Estimates, from a fitted model

Columns: ML-estimated Debye temperature [kelvins]; ML-estimated thermal conductivity [W/(m K)]
hexagonal Co1.6Ga0.1Sn [#194]: 360 10.3
MnSi2: 730 10.3
Ca2ZnAs2: 330 2.11
DyIrPt: 250 9.3
CuTe0.1Rh2Se3.9: 200 1.91
Sr2MgSi3: 370 3.30
Ba2Ge3PbO9: 330 1.37
K5B3S9: 220 1.38
LuHfZrNbV: 190 13.9
Ir0.8372Ru0.0728Se2: 240 3.65
orthorhombic Gd3AlO6 [#36]: 420 3.04
LaZnSb: 280 1.93
PrCuGe3: 300 19.7
Ca3In7Cu2: 250 36.4
TmSiAu: 300 4.22
YCdNi4: 340 26.2
LiCuAs: 310 26.4
MnBi3Pt: 110 6.5
Fe0.34Mn0.51V2O4: 500 4.60
GaPt5: 240 23.5
Mo6NdSe8: 250 1.35
Ir4Pt7As6: 250 16.3
SnCrZr: 320 4.73
F2: 160 2.33
Pr0.9408Tm0.0392Sb0.81Te1.21: 220 7.3
BaRb0.94S0.06Be4As4: 320 2.89
tetragonal NaLiGdNbO5 [#129]: 440 1.81
ZrNi2Se4: 260 1.88
Dy(Sb3Ru)4: 260 2.28
NbInNi2: 230 12.6
Pb1.43Bi0.57Pd: 160 16.5
Mn5Si0.63P0.37B2: 590 8.9